Surrogate-model predictions

trigonal CaMg2N2 (0001) grown on cubic Na2Se (111) by ML-r2SCAN+rVV10 -> ideal work of separation (W_sep) 0.37 J m-2
orthorhombic Ru5Si3 (110) grown on L12 NbIr3 (110) by ML-r2SCAN+rVV10 -> ideal work of separation (W_sep) 5.74 J m-2
fcc Pt (110) grown on tetragonal Nb5Te4 (110) by ML-r2SCAN+rVV10 -> ideal work of separation (W_sep) 2.48 J m-2
rutile RuO2 (100) grown on cubic PmPo (100) by ML-r2SCAN+rVV10 -> ideal work of separation (W_sep) 2.66 J m-2
B2 PrMg (111) grown on trigonal MgI2 (0001) by ML-r2SCAN+rVV10 (remark: this method failed a lab check: work of separation) -> ideal work of separation (W_sep) 0.39 J m-2
GeO2 (100) (rutile type)/Al (111) interface by ML-r2SCAN+rVV10 (remark: this method failed a lab check: a work of adhesion's change between two substrates) -> separation work 1.49 J m-2
Cmcm ScGe(111) on P4/mmm MnPd(110) by ML-r2SCAN+rVV10 -> ideal work of separation (W_sep) 2.65 J m-2
orthorhombic V3B4 (001) grown on monoclinic HfTe3 (001) by ML-r2SCAN+rVV10 -> ideal work of separation (W_sep) 2.23 J m-2
AuCu3-type TmIn3 (100) grown on cubic HfN (100) by ML-r2SCAN+rVV10 -> ideal work of separation (W_sep) 2.27 J m-2
antifluorite-type Li2O (110)/Co (0001) interface by ML-r2SCAN+rVV10 (remark: this method failed a lab check: a work of adhesion's change between two substrates) -> separation work 1.31 J m-2
hexagonal TiB2 (10-11) grown on TiSi2 (001) (Fddd) by ML-r2SCAN+rVV10 -> ideal work of separation (W_sep) 3.46 J m-2
tetragonal NbAs (001) grown on tetragonal BaS3 (001) by ML-r2SCAN+rVV10 (remark: this method failed a lab check: work of separation) -> ideal work of separation (W_sep) 3.13 J m-2
cubic V3Si (111) grown on MAX-phase Zr2InN (0001) by ML-r2SCAN+rVV10 -> ideal work of separation (W_sep) 4.16 J m-2
C15 YNi2 (100) grown on fcc Pb (100) by ML-r2SCAN+rVV10 -> ideal work of separation (W_sep) 2.13 J m-2
Pm-3m NbIr3(110) on Fm-3m Pt(110) by ML-r2SCAN+rVV10 -> ideal work of separation (W_sep) 6.74 J m-2
monoclinic TaSb2 (20-1) grown on fcc Pt (100) by ML-r2SCAN+rVV10 -> ideal work of separation (W_sep) 3.06 J m-2